Machine-learning estimates for real and hypothetical materials:

With ML-r2SCAN with HSE06 band edges, we obtain for a substitutional potassium impurity at the zirconium site (K<sub>Zr</sub>) in Cs<sub>2</sub>F<sub>6</sub>Zr (P-3m1, #164) (remark: further charges may be stable) a transition level ε(0/1-) measured from the VBM of 2.87 eV.
With ML-DD-RSH-CAM, we obtain for Li on Ca's site in Ca3In2Si3O12 (Ia-3d) (remark: further charges may be stable) a transition level ε(0/1-) measured from the VBM of 2.42 eV.
Calculations on a substitutional antimony impurity at the tellurium site (Sb<sub>Te</sub>) in RaSc<sub>2</sub>Te<sub>4</sub> (I-4, #82) with ML-r2SCAN+rVV10 with HSE06 band edges (remark: further charges may be stable) yield a transition level ε(0/1-) measured from the VBM of 0.86 eV.
Calculations on Co on Mg's site in Mg2V2O7 (P21/c) with ML-DD-RSH-CAM (remark: further charges may be stable) yield a transition level ε(0/1-) measured from the VBM of 5.29 eV.
Calculations on a substitutional bromine impurity at the sulfur site (Br<sub>S</sub>) in S<sub>3</sub>Sr (Aea2, #41) with ML-r2SCAN+rVV10 with HSE06 band edges (remark: further charges may be stable) yield a transition level ε(0/1-) measured from the VBM of 0.32 eV.
With ML-DD-RSH-CAM, we obtain for antisite phosphorus on the beryllium sublattice (P<sub>Be</sub>) in BeGeP<sub>2</sub> (I-42d, #122) (remark: further charges may be stable) a transition level ε(0/1-) measured from the VBM of 1.73 eV.
With ML-HSE, we obtain for a substitutional cobalt impurity at the niobium site (Co<sub>Nb</sub>) in IrNbSe<sub>4</sub> (Cm, #8) (remark: further charges may be stable) a transition level ε(0/1-) measured from the VBM of 0.26 eV.
Calculations on antisite sulfur on the zinc sublattice (S<sub>Zn</sub>) in MgS<sub>3</sub>Zn<sub>2</sub> (Cc, #9) with ML-r2SCAN with HSE06 band edges (remark: further charges may be stable) yield a transition level ε(0/1-) measured from the VBM of 2.04 eV.
Calculations on a substitutional niobium impurity at the tungsten site (Nb<sub>W</sub>) in N<sub>3</sub>WY (P2<sub>1</sub>/m, #11) with ML-r2SCAN with HSE06 band edges (remark: further charges may be stable) yield a transition level ε(0/1-) measured from the VBM of 0.36 eV.
Calculations on Sn on In's site in Mg2InPN4 (I-42m) with ML-r2SCAN with HSE06 band edges (remark: further charges may be stable) yield a transition level ε(0/1-) measured from the VBM of 3.10 eV.
Calculations on a substitutional nitrogen impurity at the sulfur site (N<sub>S</sub>) in CS<sub>4</sub>W (P-3m1, #164) with ML-r2SCAN+rVV10 with HSE06 band edges (remark: further charges may be stable) yield a transition level ε(0/1-) measured from the VBM of 0.50 eV.
Calculations on a substitutional antimony impurity at the sulfur site (Sb<sub>S</sub>) in Pt<sub>5</sub>S<sub>6</sub>Tl<sub>2</sub> (P2<sub>1</sub>/c, #14) with ML-DD-RSH-CAM (remark: further charges may be stable) yield a transition level ε(0/1-) measured from the VBM of 0.35 eV.
With ML-DD-RSH-CAM, we obtain for a vacancy on the sulfur sublattice (V<sub>S</sub>) in GaLiS<sub>4</sub>Zn<sub>2</sub> (I-42m, #121) (remark: further charges may be stable) a transition level ε(0/1-) measured from the VBM of 3.83 eV.
Calculations on a vacancy on the nitrogen sublattice (V<sub>N</sub>) in As<sub>4</sub>N<sub>6</sub>O (Pnnm, #58) with ML-r2SCAN with HSE06 band edges (remark: further charges may be stable) yield a transition level ε(0/1-) measured from the VBM of 2.06 eV.
With ML-HSE, we obtain for a substitutional gallium impurity at the germanium site (Ga<sub>Ge</sub>) in CdGe<sub>2</sub>P<sub>4</sub>Zn (I-4, #82) (remark: further charges may be stable) a transition level ε(0/1-) measured from the VBM of 0.03 eV.
With ML-r2SCAN with HSE06 band edges, we obtain for a substitutional nitrogen impurity at the oxygen site (N<sub>O</sub>) in Bi<sub>25</sub>GaO<sub>39</sub> (P1, #1) (remark: further charges may be stable) a transition level ε(0/1-) measured from the VBM of 0.96 eV.